Estimated by a model fitted to DFT

Q: What does ML-predicted r2SCAN+rVV10 give for the Cr$_5$B$_3$ (101)/rhombohedral BaTiO$_3$ (11$\bar{2}$0) interface (remark: this method failed a lab check: work of separation)?
A: The interface separation energy is 2.2 J/m2.

Q: What does ML-predicted r2SCAN+rVV10 give for the Ag (111)/Nd$_2$O$_2$Se (0001) interface (remark: this method failed a lab check: work of separation)?
A: The interface separation energy is 0.8 J/m2.

Q: What does ML-predicted r2SCAN+rVV10 give for I4/mcm Mo5Ge3(110) on P6/mmm YCo5(0001)?
A: The interface separation energy is 4 J/m2.

Q: What does ML-predicted r2SCAN+rVV10 give for the Cd (0001)/Sn (100) interface?
A: The interface separation energy is 0.9 J/m2.

Q: What does ML-predicted r2SCAN+rVV10 give for the YSi (111)/CdTe (110) interface (remark: this method failed a lab check: work of separation)?
A: The interface separation energy is 0.9 J/m2.

Task: estimate the ML-predicted r2SCAN+rVV10 result for the PbS (110)/SrMg$_2$As$_2$ (0001) interface.
Answer: interface separation energy 0.8 J/m2

Task: estimate the ML-predicted r2SCAN+rVV10 result for the HfW$_2$ (100)/CdP$_2$ (100) interface (remark: this method failed a lab check: work of separation).
Answer: interface separation energy 3.3 J/m2

Task: estimate the ML-predicted r2SCAN+rVV10 result for Fm-3m Pd(111) on Pm-3m ZrRu(110).
Answer: interface separation energy 4.6 J/m2